Rough figures, taken from calculations and perturbed at random

| formula | symmetry | system | method | remark | result |
|---|---|---|---|---|---|
| o-hafnium oxide | Pca2₁ | Ti–C complex (Ti_Hf–C_O) | approximate HSE06 | the host may rearrange around C_O–Ti_Hf(+6); C_O–Ti_Hf(+6) may not be converged; the host may rearrange around C_O–Ti_Hf(+4) | charge-state transition level (6+/4+) referenced to the VBM 2.32 eV |
| quartz (silica) | P3₂21 | Ge–Ge complex (Ge_Si–Ge_Si) | approximate HSE06 | - | binding energy Eb (energy cost of separating the pair) for EF = Ev + Eg/2 0.12 eV |